Estimates, from a fitted model

For each compound: ML-estimated thermal conductivity [W/mK]; ML-estimated indentation hardness [GPa]; ML-estimated compression modulus [GPa]
Mn0.0192Zn0.0008MoSe2 25.4 3.64 46
Fe1.98Mg0.02SiO4 2.97 6.7 140
Nd0.02Yb0.98VO4 4.18 7.8 140
Cu3NbO3.9Se0.1 1.47 4.29 90
B1 Si2 44.9 15.6 140
Dy2 O1 Te2 1.58 3.49 58
Ga1 Sb1 Sc1 21.9 3.40 68
Na4CdP2 2.09 1.90 26
Br5 Rb1 Sn1 0.497 0.486 9
CuCo1.1Sn0.9S4 2.11 3.69 80
Ag2 Ba2 Ca1 Cd2 P4 1.58 3.42 55
Br19 K6 Os3 Rb1 0.53 0.82 14
HfBr4 (hafnium(IV) bromide) 0.90 0.69 12
Ge1 S3 3.42 1.11 14
Ge1 In1 O3 (No. 147) 15.9 7.6 120
Br6 Na1 Ta1 0.65 0.80 11
Cs2 Na1 O4 P1 0.80 2.32 39
CoH (cobalt monohydride) 36.9 5.7 200
Ag1 Bi6 O9 1.06 3.32 53
Mg0.68Ce0.001Mo1.319O4 5.4 7.7 140
Eu1 K1 O8 S2 3.21 3.88 50
Ag1 Gd1 O8 W2 1.89 4.70 120
B2 Fe2 Li2 O7 6.7 7.7 110
HgS0.99Se0.01 0.91 0.78 31
Pt1 S5 Se3 3.46 1.15 17
F3 Na1 Tl2 0.72 0.79 30
Mg1 Se15 Tb9 1.06 3.22 70
Ti5V4O20 3.87 6.5 90
Br2 S1 Zr2 2.38 3.05 40
Sc3Te6Sb0.8Bi0.2 (No. 166) 1.10 1.58 41
Ca2.958Mn0.0009Co0.0021Fe0.099Al1.94Si3O12 7.2 15.3 170
Ag3 As7 Sn1 0.96 3.02 62